orthorhombic Nb$_2$CuO$_6$ [Cmcm] was studied in ML-r2SCAN+U and HSE06, where its wavenumber of the highest-lying longitudinal polar phonon equals 921 cm⁻¹.

BaCuMn2S6 [P63/mmc] was studied in ML-r2SCAN+U and HSE06, where its wavenumber of the highest-lying longitudinal polar phonon equals 391 cm⁻¹.

ZnAl4P4S [P3m1] was studied in ML-r2SCAN+rVV10 and r2SCAN, where its wavenumber of the highest-lying longitudinal polar phonon equals 515 cm⁻¹.

Within ML-r2SCAN+U and HSE06, monoclinic RhFe$_3$Ba$_3$K$_9$O$_{13}$ [P2$_1$/m] is found to have a wavenumber of the highest-lying longitudinal polar phonon of 717 cm⁻¹.

Within ML-r2SCAN and r2SCAN+rVV10, Ga4GeS4 [I-4] is found to have a wavenumber of the highest-lying longitudinal polar phonon of 373 cm⁻¹.

Within ML-r2SCAN and r2SCAN+rVV10, trigonal ScSiSe$_3$ [P$\bar{3}$1m] is found to have a wavenumber of the highest-lying longitudinal polar phonon of 495 cm⁻¹.

Within ML-r2SCAN+U and HSE06, monoclinic Mo$_{15}$WZr$_8$O$_{64}$ [Cm] is found to have a wavenumber of the highest-lying longitudinal polar phonon of 1034 cm⁻¹.

Within ML-r²SCAN, monoclinic ZnGeF$_4$ [P2$_1$] is found to have a wavenumber of the highest-lying longitudinal polar phonon of 587 cm⁻¹.

monoclinic Bi$_2$NaO$_3$F [P2$_1$/m] was studied in ML-r2SCAN and r2SCAN+rVV10, where its wavenumber of the highest-lying longitudinal polar phonon equals 615 cm⁻¹.

Within ML-r²SCAN, trigonal Au$_6$Tl$_4$Se$_5$ [P31m] is found to have a wavenumber of the highest-lying longitudinal polar phonon of 228 cm⁻¹.

Within ML-r2SCAN+rVV10 and r2SCAN, monoclinic Ra$_2$P$_7$I [P2$_1$/m] is found to have a wavenumber of the highest-lying longitudinal polar phonon of 471 cm⁻¹.

orthorhombic Li$_2$TlO$_2$ [Imma] was studied in ML-r2SCAN and HSE06, where its wavenumber of the highest-lying longitudinal polar phonon equals 639 cm⁻¹.

K2PuO2Cl4 [C2/m] was studied in ML-r2SCAN+rVV10 and HSE06, where its wavenumber of the highest-lying longitudinal polar phonon equals 981 cm⁻¹.

Within ML-r²SCAN, tetragonal SrTeRuO$_6$ [P4$_2$nm] is found to have a wavenumber of the highest-lying longitudinal polar phonon of 759 cm⁻¹.

Within ML-r²SCAN, orthorhombic GaFeAsS [I2$_1$2$_1$2$_1$] is found to have a wavenumber of the highest-lying longitudinal polar phonon of 346 cm⁻¹.

trigonal Mg$_5$CaP$_4$ [P$\bar{3}$m1] was studied in ML-r2SCAN and r2SCAN+rVV10, where its wavenumber of the highest-lying longitudinal polar phonon equals 409 cm⁻¹.

triclinic GaInZnO$_2$S$_2$ [P1] was studied in ML-r²SCAN, where its wavenumber of the highest-lying longitudinal polar phonon equals 631 cm⁻¹.

Cd2Sn2SbP3 [P-3m1] was studied in ML-r2SCAN+rVV10 and r2SCAN, where its wavenumber of the highest-lying longitudinal polar phonon equals 331 cm⁻¹.

orthorhombic OTe [P2$_1$2$_1$2$_1$] was studied in ML-r2SCAN and r2SCAN+rVV10, where its wavenumber of the highest-lying longitudinal polar phonon equals 661 cm⁻¹.

RhRuF6 [R-3] was studied in ML-r2SCAN and HSE06, where its wavenumber of the highest-lying longitudinal polar phonon equals 635 cm⁻¹.

triclinic Ga$_2$ZnS$_3$Se [P1] was studied in ML-r2SCAN and r2SCAN+rVV10, where its wavenumber of the highest-lying longitudinal polar phonon equals 385 cm⁻¹.

Within ML-r²SCAN, orthorhombic AlAcCaO$_4$ [Pnma] is found to have a wavenumber of the highest-lying longitudinal polar phonon of 824 cm⁻¹.

trigonal Cr$_2$WSe$_2$S$_4$ [P3m1] was studied in ML-r2SCAN and r2SCAN+rVV10, where its wavenumber of the highest-lying longitudinal polar phonon equals 432 cm⁻¹.

orthorhombic ZnCdY$_2$Te$_2$Se$_2$ [Fmm2] was studied in ML-r2SCAN and r2SCAN+rVV10, where its wavenumber of the highest-lying longitudinal polar phonon equals 230 cm⁻¹.

monoclinic InSbTe [Cm] was studied in ML-r2SCAN and r2SCAN+rVV10, where its wavenumber of the highest-lying longitudinal polar phonon equals 191 cm⁻¹.

Within ML-r2SCAN+U and HSE06, orthorhombic BaAs$_6$O$_{11}$ [Cmcm] is found to have a wavenumber of the highest-lying longitudinal polar phonon of 883 cm⁻¹.

Within ML-r²SCAN, monoclinic W$_2$ScAgO$_8$ [P2/c] is found to have a wavenumber of the highest-lying longitudinal polar phonon of 939 cm⁻¹.

triclinic BiCrCeCl$_3$O$_4$F [P$\bar{1}$] was studied in ML-r²SCAN, where its wavenumber of the highest-lying longitudinal polar phonon equals 915 cm⁻¹.

triclinic PdO$_6$Cl$_2$ [P$\bar{1}$] was studied in ML-r2SCAN and r2SCAN+rVV10, where its wavenumber of the highest-lying longitudinal polar phonon equals 1151 cm⁻¹.

Within ML-r2SCAN+rVV10 and r2SCAN, monoclinic Sr$_2$GeS$_2$Se$_2$ [P2$_1$/m] is found to have a wavenumber of the highest-lying longitudinal polar phonon of 409 cm⁻¹.

Within ML-r2SCAN+rVV10 and HSE06, Ca4MnSe5 [I-4] is found to have a wavenumber of the highest-lying longitudinal polar phonon of 272 cm⁻¹.

Within ML-r2SCAN+U and HSE06, ClGeO4P [#1] is found to have a wavenumber of the highest-lying longitudinal polar phonon of 1230 cm⁻¹.